Predictions of a model fitted to DFT for real and hypothetical materials (not simulated directly)

ML-r²SCAN run on Pd3MgLa2Sb4 [No. 115] finished: interband ε2 (0.75 eV) = 24
ML-r²SCAN run on Y3NiPt2Zn2Sn [C2] finished: interband ε2 (0.75 eV) = 46
ML-r²SCAN run on AlV2CaGe [No. 44] finished: interband ε2 (0.75 eV) = 24
ML-r²SCAN run on Au3RuAl2Mg [No. 44] finished: interband ε2 (0.75 eV) = 35
ML-r²SCAN run on LaCa9Ga2 [I41/amd] finished: interband ε2 (0.75 eV) = 47
ML-r²SCAN run on CoRhTa6 [No. 200] finished: interband ε2 (0.75 eV) = 68
ML-r²SCAN run on CuSc2Ge3 [No. 69] finished: interband ε2 (0.75 eV) = 32
ML-r²SCAN run on LaRhMoIn [P-3m1] finished: interband ε2 (0.75 eV) = 45
ML-r2SCAN+rVV10 run on IrBi2AgCaBa4 [No. 51] finished: interband ε2 (0.75 eV) = 5
ML-r²SCAN run on Ca2BIrN2 [Pmmm] finished: interband ε2 (0.75 eV) = 6
ML-r²SCAN run on Ni5Mn2V [No. 139] finished: interband ε2 (0.75 eV) = 52
ML-r²SCAN run on La2Y4Sc8Au [P42/mnm] finished: interband ε2 (0.75 eV) = 48
ML-r²SCAN run on SnCo2 [No. 65] finished: interband ε2 (0.75 eV) = 38
ML-r²SCAN run on CoPd6Pt [P4/mmm] finished: interband ε2 (0.75 eV) = 65
ML-r²SCAN run on ZnGa6Sr2 [No. 164] finished: interband ε2 (0.75 eV) = 67
ML-r²SCAN run on Al4Y10C3 [No. 139] finished: interband ε2 (0.75 eV) = 16
ML-r²SCAN run on NbTa2Zr [No. 99] finished: interband ε2 (0.75 eV) = 56
ML-r²SCAN run on IrAg2Zn3 [No. 164] finished: interband ε2 (0.75 eV) = 52
ML-r²SCAN run on VGeAl2 [No. 123] finished: interband ε2 (0.75 eV) = 35
ML-r²SCAN run on GaCuPt3 [No. 15] finished: interband ε2 (0.75 eV) = 44
ML-r²SCAN run on AlRhPd4Hf2 [No. 164] finished: interband ε2 (0.75 eV) = 37
ML-r²SCAN run on NiPdY2 [No. 123] finished: interband ε2 (0.75 eV) = 10
ML-r²SCAN run on IrY2Ge6 [No. 64] finished: interband ε2 (0.75 eV) = 38
ML-r²SCAN run on AuPd2Ag5Ba2 [No. 225] finished: interband ε2 (0.75 eV) = 32